Rough figures, taken from calculations and perturbed at random

alpha-Al₂O₃ (space group No. 167), Hf(Al)–Ge(Al) center by approximate HSE06 (remark: some electrons of Ge_Al–Hf_Al(-4) may be the host's own; Ge_Al–Hf_Al(-4) may not be converged; the host may rearrange around Ge_Al–Hf_Al(-4); some electrons of Ge_Al(-3) may be the host's own) → E_bind (energy cost of separating the pair) for (Ge(Al)–Hf(Al))[4-] formed from Ge(Al)[3-] + Hf(Al)[-] 1.49 eV
4H-SiC, Ti(Si)–Ge(Si) center by approximate HSE06 → acceptor ionization energy (0/-) 2.74 eV
monoclinic HfO₂ (space group No. 14), Coᵢ migration, q=+2, unpaired electrons: 1 by approximate HSE06 (remark: If the spin changes on the way, to 3 unpaired electrons, the barrier in r2SCAN could be as low as 3.10 eV; If the spin changes on the way, to 3 unpaired electrons, the barrier in HSE06 could be as low as 2.89 eV) → [1 0 1] migration barrier 3.42 eV
hafnon (HfSiO₄), Y(Hf)–Ti(Hf) center by approximate HSE06 → E_bind (energy cost of separating the pair) for EF at the VBM 0.98 eV
cubic diamond (C), Va(C)–Sn(C) center by approximate HSE06 → E_bind (energy cost of separating the pair) for (Sn(C)–Va(C))[2+] formed from Sn(C)[0] + Va(C)[2+] 8.81 eV
monoclinic ZrO₂ (space group No. 14), La(Zr)–F(O) center by approximate HSE06 → E_bind (energy cost of separating the pair) for EF at midgap 0.32 eV
zinc-blende GaAs (space group F-43m), Ga on As's site next to O on As's site by approximate HSE06 → E_bind (energy cost of separating the pair) for (Ga(As)–O(As))[+] formed from Ga(As)[0] + O(As)[+] 0.65 eV
GaN, Mn(Ga)–F(N) center by approximate HSE06 → E_bind (energy cost of separating the pair) for (F(N)–Mn(Ga))[2+] formed from F(N)[2+] + Mn(Ga)[0] -0.02 eV
β-Ga₂O₃, In(Ga)–C(O) center by approximate HSE06 → acceptor ionization energy (0/-) 4.08 eV
InGaZnO₄ (space group No. 10), Hᵢ–Va(In) center, atomically ordered alloy by approximate HSE06 (remark: the host may rearrange around v_In–H_i(+1); the host may rearrange around v_In(0)) → E_bind (energy cost of separating the pair) for (Va(In)–Hᵢ)[+] formed from Va(In)[0] + Hᵢ[+] 1.38 eV
Si, Mnᵢ–Au(Si) center by approximate HSE06 → acceptor ionization energy (0/-) 0.9 eV
alpha-quartz SiO₂ (space group No. 154), Cuᵢ–B(Si) center by approximate HSE06 → E_bind (energy cost of separating the pair) for (B(Si)–Cuᵢ)[+] formed from B(Si)[0] + Cuᵢ[+] 2.48 eV
CdTe, Va(Cd)–Ag(Cd) center by approximate HSE06 (remark: Ag_Cd–v_Cd(-3) is lower with its parts further apart; Ag_Cd–v_Cd can rearrange into a lower defect) → E_bind (energy cost of separating the pair) for (Ag(Cd)–Va(Cd))[3-] formed from Ag(Cd)[-] + Va(Cd)[2-] -0.6 eV
HfZrO₄ (space group No. 7), N(O)–F(O) center, atomically ordered alloy by approximate HSE06 → E_bind (energy cost of separating the pair) for (F(O)–N(O))[2+] formed from F(O)[+] + N(O)[+] 0.39 eV
BN (space group F-43m), He migration by the interstitial mechanism, zinc-blende, charge 0 by approximate HSE06 → three-dimensional migration energy 1.56 eV
wurtzite AlN (space group P63mc), vacancy of N next to interstitial H by approximate HSE06 → (-/2-) double acceptor level above the valence band 4.87 eV